crystal; symmetry; case; theory; remark; ionization potential [eV]
TlDyTe2(01-12) surface; #166; from the bulk band edges; ML-hybrid DFT (HSE06); 4f levels left out; 4.8
TlSrLaCuO5(113) surface; #99; from the bulk band edges; ML-hybrid DFT (HSE06); -; 5.4
Cs2SrHgBi2(130) surface; #26; from the bulk band edges; ML-r2SCAN+rVV10; -; 2.7
Al2SnTe(110) surface; #122; from the bulk band edges; ML-hybrid DFT (HSE06); -; 5.0